Formula	Symmetry	Case	Method	Remark	Result
Ho2O2(SO4)	C2/c	300 K	ML-DFT-r2SCAN	-	isotopically pure lattice thermal conductivity 3.9 W/m-K
largely disordered NiTa gate on a-HfO2	-	-	ML-DFT-r2SCAN	a learned potential made the glass; this method failed a lab check	WF_eff 3.90 eV
(NH3OH)3PO4	R3c	-	ML-r²SCAN+D4	-	enthalpy of formation -1.03 eV atom⁻¹
NbS3 bilayer	-	-	ML-r²SCAN+rVV10	this method failed a lab check	interfacial work of separation 0.337 J/m2
Ge10Si3Se87 glass	-	-	an ML model of a learned potential	-	dens. 3.93 g/cm3
amorphous La64Ti23Zn13 oxide	-	-	ML-r²SCAN+rVV10	a learned potential made the glass	formation energy E_f -3.46 eV atom⁻¹
Sb41As11Se48 glass	-	-	ML-r²SCAN+rVV10	a learned potential made the glass	formation energy E_f -0.11 eV atom⁻¹
Ba0.5Pb0.5Hf0.5Ti0.5O3/AgSbO3 interface, coherently strained to (001)-oriented Ba0.5Pb0.5Hf0.5Ti0.5O3	-	-	an ML model of a dielectric-dependent hybrid + spin-orbit coupling	this method failed a lab check	hole barrier from the first layer into the second layer -0.04 eV
Ca3(GaH4)3(GaO3)	Cmc21	Ca_i diffusion, ion charge: 2, path: the easiest	ML-r²SCAN on a learned potential's paths	-	migration energy ΔEm 1.43 eV
SnAsS3F	C2/m	-	ML-r²SCAN+rVV10	-	shear modulus 12.4 GPa
Sc3As2Te	Pmmn	-	ML-DFT-r2SCAN	-	enthalpy of formation -1.53 eV atom⁻¹
RbMnF3(100)/Cu2MgSiS4(110) interface	-	-	ML-r²SCAN+rVV10 with HSE06 band edges	-	hole barrier from the film into the substrate -1.38 eV
Cs3BaI5	Cm	-	ML-DFT-r2SCAN	-	ε∞ (r2SCAN) 2.93
I-42d AgInTe2(001) on R-3c Al2O3(0001)	-	-	ML-r²SCAN+rVV10 with HSE06 band edges	-	hole barrier from the film into the substrate 2.02 eV
SrHgS2	P21/c	-	ML-DFT-r2SCAN	-	bulk modulus 38.7 GPa
BaIr2B2	Fddd	(011) surface	ML-DFT-r2SCAN	-	specific surface energy 1.31 J/m2
GaSb/In0.0625Al0.6875Ga0.25Sb on In0.5Ga0.5P(001)	-	-	ML-HSE06 + spin-orbit coupling	this method failed a lab check	electron barrier from the first layer into the second layer -0.21 eV
GaN/Mg0.0625Cd0.25Zn0.6875O interface, coherently strained to (10−10)-oriented ZnO	-	-	ML-HSE06 + spin-orbit coupling	this method failed a lab check	hole barrier from the first layer into the second layer -0.03 eV
glassy Fe70Ni22Zr8	-	-	ML-DFT-r2SCAN	a learned potential made the glass; the modulus is about 15% above a fully relaxed glass's	Young's modulus of elasticity 136 GPa
SrC3	Pnnm	-	ML-DFT-r2SCAN	-	mean linear CTE at room temperature 12.6 ppm/K
SrMoO4(001)/CuInSe2(110) interface	-	-	ML-r²SCAN+rVV10 with HSE06 band edges	-	hole barrier from the film into the substrate -3.43 eV
Ba3BiP3O	C2	(010) surface, from the bulk band edges	ML-r²SCAN+rVV10	-	ionization potential 3.13 eV
BeZrN2	P3m1	-	ML-DFT-r2SCAN	-	bulk modulus 204 GPa
LaIn7Al24P32	P-43m	-	ML-r²SCAN, quasi-harmonic to first order	-	r2SCAN-calculated average linear thermal expansivity at room temperature 4.0 ppm/K
BaTi0.75Sn0.25O3/LaY0.25Sc0.75O3 interface, coherently strained to (001)-oriented BaSn0.25Ti0.75O3	-	-	an ML model of a dielectric-dependent hybrid + spin-orbit coupling	this method failed a lab check	hole barrier from the first layer into the second layer -0.02 eV
AlO0.614N0.59 glass	-	-	ML-DFT-r2SCAN	a learned potential made the glass	static dielectric constant ε0 9.4
LaPO4(010) (monazite type) covered by Ag(111)	-	-	ML-r²SCAN+rVV10 with HSE06 band edges	-	Schottky barrier height for electrons 3.60 eV
Mg4MnTe5	Pca21	-	ML-r²SCAN+rVV10	without LO-TO splitting	highest-frequency Γ mode without LO–TO splitting 278 cm^-1
NbC(100) deposited on MgTe2(100)	-	-	ML-r²SCAN+rVV10	this method failed a lab check	separation work 0.62 J/m2
monolayer SnS2 on Pt3Sn(111)	-	-	ML-r²SCAN+rVV10 with HSE06 band edges	this method failed a lab check	Schottky barrier height for electrons 0.20 eV
Th5W3O19	P-1	(100) surface	an ML model of the study of adsorption in HSE06 (starting from r²SCAN's structures)	-	Ead of F using HSE06 1.49 eV
Sn	Fd-3m	single antimony impurity atom	ML-DFT-r2SCAN	-	solution enthalpy referenced to the pure solute element 0.15 eV